1. nickel hafnium sulfide NiHf<sub>3</sub>S<sub>6</sub> (No. 11), H at an interstitial site (H<sub>i</sub>): an ML model of the study of a defect (r²SCAN, against HSE06's band edges) (remark: further charges may be stable) ΔH<sub>f</sub> of the defect at E<sub>F</sub> = E<sub>VBM</sub> + E<sub>g</sub>/2 in its most favorable growth limit 1.26 eV
2. Cu<sub>3</sub>Au<sub>3</sub>As<sub>2</sub>S<sub>8</sub> (No. 1), S self-interstitial (S<sub>i</sub>), under the most favorable growth conditions for the defect: ML-r²SCAN with HSE06 band edges (remark: further charges may be stable) formation energy (E<sub>F</sub> = E<sub>g</sub>/2) 1.36 eV